Task: estimate the ML-r2SCAN with HSE06 band edges result for the PdGa/c-BN(001) metal-semiconductor junction (remark: this method failed a lab check).
Answer: n-type SBH 3.21 eV

Q: What does ML-r2SCAN+rVV10 with HSE06 band edges give for Sb(0001)/rutile-structured MgF2(110)?
A: The n-type SBH is 2.87 eV.

Q: What does ML-DFT-r2SCAN give for the Nb2AlC/Si(100) metal-semiconductor junction, with La segregation?
A: The interface energy E_int is 0.38 J/m2.

Task: estimate the ML-r2SCAN+U and HSE06 result for B2(SO4)3 (P2_1/c, no. 14).
Answer: ε(0) 4.45